These calculated values have been blurred a little, so none is exact

Calculations on substitutional Ge on the Si site adjacent to interstitial K in α-quartz SiO2 with approximate HSE06 yield a charge-conserving binding energy for Ge_Si(0) + K_i(+1) → Ge_Si–K_i(+1) of 0.38 eV.
Calculations on Ta substituting for Mo adjacent to a vacancy on the Mo sublattice in 2H-MoS2 with approximate HSE06 yield a binding energy (attraction positive) for Ta_Mo(-1) + v_Mo(0) + h⁺ → Ta_Mo–v_Mo(0) of -0.13 eV.